All values below are estimates from a machine-learned model of what the named method would give, not calculations or measurements. Some random noise has been added.

With ML-r2SCAN+rVV10, the work of adhesion (energy per area to part the interface into relaxed surfaces, leaving the impurity where the energy is lower) for the Zn(0001)/orthorhombic perovskite-type LaScO3(100) interface with 3.6 H atoms per square nanometre (remark: this method failed a lab check: a work of adhesion's change between two substrates) is 0.7 J/m².
The ML-r2SCAN prediction for the segregation energy (final minus initial energy as the dopant leaves the semiconductor interior for the best interface site) of substitutional Ga at the buried interface of Rh2Sb (relaxed from COD 7222905)-covered Si(110) (remark: an idealized interface) is -0.66 eV.
Density functional theory with ML-HSE06 puts the binding energy (neutral pair relative to its separate neutral parts, positive if bound) for the Pt interstitial and the Cu-on-Si substitution in adjacent positions in the SiGe (F-43m) lattice at 1.9 eV.
Modelling the W(110)/Si-ended CoSi(111) (FeSi structure) interface with S at 0.57 monolayer coverage (remark: this method has passed no lab check, and failed one on pairs that react) with ML-r2SCAN+rVV10, one finds that the separation energy per unit area (after relaxation, impurity kept on the side that minimizes the energy) is 1.8 J/m².
ML-r2SCAN predicts the impurity-modified work of separation for Au(111) in contact with rhenium trioxide-type ReO3(110) across an interface containing 1.4e15 S atoms per square centimetre (remark: not checked against measurements) to be 0.2 J/m².
The ML-r2SCAN number for the segregation energy (minimum dopant energy over interface sites minus its energy within the semiconductor) of the Se_Ge substitutional defect at the interface of Ge(001) with an overlayer of Rh2Sn (remark: an idealized interface) is -1.9 eV.
Density functional theory with ML-r2SCAN puts the interface segregation energy (referenced to the dopant inside the semiconductor, negative if the best interface site attracts it) for the amorphous TiO2/Si(001) interface with the Co interstitial (remark: an idealized interface; a learned potential made the glass) at -0.96 eV.
The table lists the ML-HSE06 pairing energy (isolated neutral defects minus neutral pair, positive if bound) for the Mg_Ge substitutional defect with the Ga_Ge substitutional defect as its nearest neighbour in SiGe as 0.71 eV.
Question: For the first-neighbour pair formed by C occupying one Si site and one Ag atom in an interstitial position in SiGe, ordered as zinc blende (the real alloy is random) (remark: all defects neutral), what is the pair binding energy in ML-HSE06? Answer: 0.0 eV.
With exchange and correlation described by ML-HSE06, the pair binding energy for a pair of adjacent defects in GaN (P63mc) comprising a single Hf interstitial and substitutional Cd on the Ga site (remark: all defects neutral) is about 3.6 eV.
What does ML-r2SCAN give for the best-site segregation energy (interface minus semiconductor interior) of Na at an interstitial site at the junction of Mo3P and Si(111) (remark: an idealized interface)? about -0.6 eV.
Property: relaxed separation energy per unit area; system: YAlO3(010) (orthorhombic perovskite structure) covered first with an amount of O equivalent to 0.19 ML and then with W(110) (remark: not checked against measurements); ML-r2SCAN value: 2.1 J/m².
Evaluating the relaxed work of separation (cost per unit area of detaching the film, with the impurity on the more favourable face) for the interface between In(101) and ZrC(001) (rock salt structure) containing Cl at a coverage of 1.25 ML (remark: this method has passed no lab check, and failed one on pairs that react) with ML-r2SCAN+rVV10 gives 1.1 J/m².
The entry for a vacancy whose nearest neighbours include four Ga in Si after capturing the vanadium interstitial (remark: all defects neutral) records the ML-HSE06 interstitial-to-cluster binding energy as about 2.0 eV.
Result for N at a site normally held by Si at the interface of Si(001) with an overlayer of Ti2Cu3 (remark: an idealized interface), ML-r2SCAN level, dopant segregation energy: about -4.06 eV.
ML-HSE06 predicts the binding energy (cost of moving the two defects far apart, all species neutral) for the nearest-neighbour configuration of an extra Ta atom between lattice sites and the Sc-on-Sn substitution in SnO2 (P42/mnm) to be 3.70 eV.
The work of separation (relaxed separated slabs minus the joined interface, per unit area, with the impurity on its preferred side) that ML-r2SCAN assigns to the CuZn(110)/fluorite-type CoSi2(111) junction incorporating Cr at 0.19 monolayer coverage (remark: not checked against measurements) is about 2.2 J/m2.
What does ML-HSE06 give for the pair binding strength (energy by which the neutral pair lies below its separate neutral constituents) of the Bi_Hf substitutional defect immediately neighbouring Si occupying one Hf site in HfO2 (P21/c)? 1.1 eV.
